Predictions of a model fitted to DFT for real and hypothetical materials (not calculations)

Ga2AlNSe3 in Cm by ML-r²SCAN and r²SCAN+rVV10 => electronic permittivity 6.38
GaTi3O6 in P63/mcm by ML-HSE06 hybrid DFT => electronic permittivity 5.84